Predictions of a model fitted to DFT for materials that may not exist (not simulated directly):

Within ML-r2SCAN+rVV10, tantalum metallic glass (ρ = 3.254 g/cm³) (remark: a learned potential made the glass) is found to have an energy of formation from the elements of 0.42 eV atom⁻¹.

Within ML-r²SCAN, amorphous Fe71Sc23C6 (remark: a learned potential made the glass) is found to have an energy of formation from the elements of 0.06 eV atom⁻¹.

Within ML-r²SCAN, a-BN (atomic ratio B:N = 43:57) (remark: a learned potential made the glass) is found to have an energy of formation from the elements of -1.01 eV atom⁻¹.

amorphous Zr20Te43Se33S4 was studied in ML-r2SCAN+rVV10 (remark: a learned potential made the glass), where its energy of formation from the elements equals -0.49 eV atom⁻¹.

CoNbBP metallic glass (atomic ratio Co:Nb:B:P = 63:14:9:14) was studied in ML-r²SCAN (remark: a learned potential made the glass), where its energy of formation from the elements equals -0.16 eV atom⁻¹.

amorphous Ti57Ca27Mo7W9 was studied in ML-r²SCAN (remark: a learned potential made the glass), where its energy of formation from the elements equals 0.29 eV atom⁻¹.

Within ML-r2SCAN+rVV10, a-Mg–K–Zr–B–O (34.4 at.% Mg, 12.3 at.% K, 2.6 at.% Zr, 2.1 at.% B and 48.7 at.% O) (remark: a learned potential made the glass) is found to have an energy of formation from the elements of -2.68 eV atom⁻¹.

Within ML-r2SCAN+rVV10, a-SiAsSeS (atomic ratio Si:As:Se:S = 29:8:23:40) (remark: a learned potential made the glass) is found to have an energy of formation from the elements of -0.45 eV atom⁻¹.

a-SbTeSe (atomic ratio Sb:Te:Se = 34:43:23) was studied in ML-r2SCAN+rVV10 (remark: a learned potential made the glass), where its energy of formation from the elements equals -0.06 eV atom⁻¹.

amorphous In53Sb34Ta13 oxide was studied in ML-r2SCAN+rVV10 (remark: a learned potential made the glass), where its energy of formation from the elements equals -1.92 eV atom⁻¹.

amorphous Al50W41Ba9 oxide was studied in ML-r2SCAN+rVV10 (remark: a learned potential made the glass), where its energy of formation from the elements equals -2.72 eV atom⁻¹.

Within ML-r2SCAN+rVV10, a-Sn–Ba–Zn–O (16.3 at.% Sn, 14.6 at.% Ba, 10.9 at.% Zn and 58.2 at.% O) (remark: a learned potential made the glass) is found to have an energy of formation from the elements of -2.12 eV atom⁻¹.

Within ML-r2SCAN+rVV10, a-La–Lu–Ta–O (29.5 at.% La, 6.2 at.% Lu, 3.1 at.% Ta and 61.2 at.% O) (remark: a learned potential made the glass) is found to have an energy of formation from the elements of -3.67 eV atom⁻¹.

a-GeSbTe (atomic ratio Ge:Sb:Te = 17:38:45) was studied in ML-r2SCAN+rVV10 (remark: a learned potential made the glass), where its energy of formation from the elements equals 0.06 eV atom⁻¹.

a-Si–Al–O–N (20.9 at.% Si, 20.1 at.% Al, 33 at.% O and 26 at.% N) was studied in ML-r2SCAN+rVV10 (remark: a learned potential made the glass), where its energy of formation from the elements equals -2.18 eV atom⁻¹.

amorphous Ti78Nb22 oxide was studied in ML-r2SCAN+rVV10 (remark: a learned potential made the glass), where its energy of formation from the elements equals -3.19 eV atom⁻¹.